Estimated by a model fitted to DFT

Task: estimate the ML-estimated HSE06 result for the Na_Ga–Se_N complex in hexagonal GaN (remark: shallow levels aren't counted).
Answer: (0/-) thermodynamic transition level above the valence band edge 0.82 eV

Task: estimate the ML-HSE06 result for a vacancy of Al next to interstitial O in α-Al2O3 [R-3c] (remark: shallow levels aren't counted).
Answer: (2-/3-) thermodynamic transition level above the valence band edge 2.96 eV

Q: What does estimated HSE06 give for K on Si's site next to a vacancy of Si in β-Si3N4 [P63/m] (remark: shallow levels aren't counted)?
A: The (6-/7-) thermodynamic transition level above the valence band edge is 4.35 eV.

Q: What does ML-estimated HSE06 give for the Ca_Hf–Ti_Hf complex in hafnium oxide HfO2 [Pca21] (remark: shallow levels aren't counted)?
A: The (2-/3-) thermodynamic transition level above the valence band edge is 4.22 eV.

Q: What does estimated HSE06 give for the As_C–Cr_i complex in 4H-SiC [P63mc] (remark: shallow levels aren't counted)?
A: The (+/0) thermodynamic transition level above the valence band edge is 2.53 eV.

Q: What does ML-HSE06 give for B on Si's site next to Te on O's site in α-quartz SiO2 [P3221] (remark: shallow levels aren't counted)?
A: The (0/-) thermodynamic transition level above the valence band edge is 3.96 eV.

Q: What does estimated HSE06 give for the B_Zr–P_O complex in monoclinic ZrO2 (remark: shallow levels aren't counted)?
A: The (2+/2-) thermodynamic transition level above the valence band edge is 3.12 eV.

Task: estimate the ML-estimated HSE06 result for the Ga_O–Sc_Hf complex in ordered Hf0.5Zr0.5O2 [Pc] (chemically ordered alloy) (remark: shallow levels aren't counted).
Answer: (2-/3-) thermodynamic transition level above the valence band edge 4.44 eV

Q: What does surrogate HSE06 give for C on La's site next to a vacancy of O in hexagonal La2O3 [P-3m1] (remark: shallow levels aren't counted)?
A: The (+/-) thermodynamic transition level above the valence band edge is 3.76 eV.

Q: What does estimated HSE06 give for the Li_Ga–V_Ga complex in β-Ga2O3 [C2/m] (remark: shallow levels aren't counted)?
A: The (4-/5-) thermodynamic transition level above the valence band edge is 3.01 eV.

Task: estimate the estimated HSE06 result for the As_O–H_i complex in sinoite (Si2N2O) (remark: shallow levels aren't counted).
Answer: (2+/+) thermodynamic transition level above the valence band edge 0.11 eV

Q: What does surrogate HSE06 give for the N_P–F_i complex in cubic InP [F-43m] (remark: shallow levels aren't counted)?
A: The (+/-) thermodynamic transition level above the valence band edge is 0.46 eV.